Estimated by a model fitted to DFT

When a film of cubic FeRh(100) on rhombohedral LaAlO3(10-14) is calculated with ML-predicted r2SCAN+rVV10 (remark: this method failed a lab check: work of separation), the W_sep is 1.71 J m⁻².